At the ML-r2SCAN with HSE06's shift level, non-crystalline Hf0.56Na0.44O1.167N0.115 (remark: a learned potential made the glass; this method failed a lab check) shows a predicted Tauc optical gap of 4.43 eV.
According to ML-r2SCAN with HSE06's shift, non-crystalline Al0.65B0.19Zr0.16O1.312N0.179 (remark: a learned potential made the glass; this method failed a lab check) has a predicted Tauc optical gap of 4.82 eV.
At the ML-r2SCAN with HSE06's shift level, amorphous P29Te35Fe36 (remark: a learned potential made the glass; this method failed a lab check) shows a predicted Tauc optical gap of 1.36 eV.
According to ML-r2SCAN with HSE06's shift, non-crystalline (SiO2)0.659(Ta2O5)0.108(GeO2)0.205(Nb2O5)0.028 (remark: a learned potential made the glass; this method failed a lab check) has a predicted Tauc optical gap of 5.19 eV.
At the ML-r2SCAN with HSE06's shift level, non-crystalline Ti0.51Si0.49O0.8N0.8 (remark: a learned potential made the glass; this method failed a lab check) shows a predicted Tauc optical gap of 3.25 eV.
According to ML-r2SCAN with HSE06's shift, non-crystalline Ga45Se33S22 (remark: a learned potential made the glass; this method failed a lab check) has a predicted Tauc optical gap of 1.98 eV.
According to ML-r2SCAN with HSE06's shift, amorphous Hf87P13 oxide (remark: a learned potential made the glass; this method failed a lab check) has a predicted Tauc optical gap of 5.60 eV.
At the ML-r2SCAN with HSE06's shift level, non-crystalline Ge36As15Sb14Se35 (remark: a learned potential made the glass; this method failed a lab check) shows a predicted Tauc optical gap of 0.64 eV.